ML-r²SCAN gives GeO$_{14}$Si$_{2}$Sr$_{8}$ [R3m] a volume of 15.3 Å³ per atom.
ML-r2SCAN+rVV10 and r2SCAN gives N$_{2}$PoSe$_{2}$ [C2/m] a highest polar longitudinal frequency of 1394 cm-1.